At the ML-r²SCAN+rVV10 level, aluminum nitride (10-10) [P6_3mc] with a vanadium nitride (100) [Fm-3m] overlayer (remark: this method failed a lab check) shows a separation work of 1.5 J/m^2. According to ML-r²SCAN+rVV10, yttrium orthovanadate (110) [I4_1/amd] with a cesium auride (110) [Pm-3m] overlayer, lattice match 2 (remark: this method failed a lab check) has a separation work of 0.5 J/m^2. According to an ML model of a dielectric-dependent hybrid+SOC, the junction between lanthanum scandate and SrSn0.75Ti0.25O3, pseudomorphic on Sr0.5Ca0.5SnO3(001) (remark: this method failed a lab check) has a barrier height for holes going from the first layer to the second layer of 0.4 eV. According to ML-r2SCAN, the (02-21) surface of Zr3TaSe8 in R-3m has a specific surface energy of 0.3 J/m^2. At the ML-r²SCAN with HSE06 band edges level, a Zn(O) center in Ba2In2O5 (barium indate) in Ima2, no. 46 (in the growth that favours it most) (remark: further charges may be stable) shows a formation energy for EF in the middle of the band gap of 1.1 eV. According to ML-r2SCAN, Cu2MgSnSe4 (copper magnesium tin selenide) in Pmn2_1, no. 31 has a hole effective mass mh* of 0.9 m_e. At the ML-r²SCAN+rVV10 with HSE06 band edges level, the thallium hexachloroplatinate (100) [Fm-3m]/hafnium silicate (100) [I4_1/amd] heterojunction shows a barrier height for holes going from the film to the substrate of 1.8 eV. According to ML-r²SCAN+rVV10 with HSE06 band edges, a rhodium(001) coating on Si-terminated lanthanum oxyorthosilicate (010) has a Schottky barrier height for electrons of 2.7 eV. According to ML-r²SCAN+rVV10, InTeCl in P21/c has a κL (avg., isotopically pure, 300 K, r2SCAN-BTE) of 1.0 W/(m·K). At the ML-HSE06+SOC level, Al0.75Ga0.25Sb/In0.3125Al0.6875As0.375Sb0.625 on GaSb(001) (remark: this method failed a lab check) shows a barrier height for electrons going from the first layer to the second layer of -0.2 eV. According to ML-r²SCAN+rVV10, Rb7Sb2MoP4 in P-1, no. 2 has a hole effective mass mh* of 4 m_e. According to ML-r²SCAN+rVV10, a (20-1) slab of PdN2 (palladium pernitride) in C2/m, no. 12 has a specific surface energy of 0.4 J/m^2. According to ML-r2SCAN, amorphous Si61Mg25Sc14 oxide (remark: a learned potential made the glass) has a predicted electronic gap counting tail states of 4.3 eV. According to ML-r²SCAN+rVV10, rubidium samarium selenide (RbSmSe2) in R-3m, no. 166 (at 300 K) has a κL (isotopically pure) of 3 W/(m·K). At the ML-HSE06 level, a Ba(Sc) center in barium scandium selenide (BaSc2Se4) in Fddd, no. 70 (remark: further charges may be stable) shows a (0/1−) CTL above the VBM of 0.4 eV. At the ML-r²SCAN+rVV10 level, the arsenic(0001)/monolayer platinum disulfide junction shows an unrelaxed work of adhesion of 0.3 J/m^2.